# Machine-learning estimates for real and hypothetical materials

InAs0.0625P0.9375/InP, coherently strained to (001)-oriented In0.625Al0.375As
functional: ML-HSE06+SOC
remark: this method failed a lab check
Ec(InP) - Ec(InAs0.0625P0.9375): 0.03 eV

In0.5625Ga0.4375As0.125P0.875/GaAs0.8125Sb0.1875, coherently strained to (001)-oriented GaAs
functional: ML-HSE06+SOC
remark: this method failed a lab check
Ec(GaAs0.8125Sb0.1875) - Ec(In0.5625Ga0.4375As0.125P0.875): -0.05 eV

Hg0.5625Zn0.4375S0.9375Te0.0625/InAs on Zn0.4375Mg0.5625S(110)
functional: ML-HSE06+SOC
remark: this method failed a lab check
Ec(InAs) - Ec(Hg0.5625Zn0.4375S0.9375Te0.0625): 0.09 eV

CdSe/CdSe0.75Te0.25 on CdSe0.75Te0.25(001)
functional: ML-HSE06+SOC
remark: this method failed a lab check
Ec(CdSe0.75Te0.25) - Ec(CdSe): 0.10 eV

In0.5Ga0.5As/In0.375Al0.25Ga0.375As, coherently strained to (110)-oriented GaAs
functional: ML-HSE06+SOC
remark: this method failed a lab check
Ec(In0.375Al0.25Ga0.375As) - Ec(In0.5Ga0.5As): 0.27 eV

ZnSe/Si0.03125Ge0.96875, coherently strained to (001)-oriented ZnSe
functional: ML-HSE06+SOC
remark: this method failed a lab check
Ec(Si0.03125Ge0.96875) - Ec(ZnSe): -0.06 eV

In0.75Ga0.25P/In0.9375Ga0.0625P on Zn0.875Cd0.125Se(001)
functional: ML-HSE06+SOC
remark: this method failed a lab check
Ec(In0.9375Ga0.0625P) - Ec(In0.75Ga0.25P): -0.09 eV

In0.1875Ga0.8125As/AlP, coherently strained to (110)-oriented GaAs
functional: ML-HSE06+SOC
remark: this method failed a lab check
Ec(AlP) - Ec(In0.1875Ga0.8125As): -0.04 eV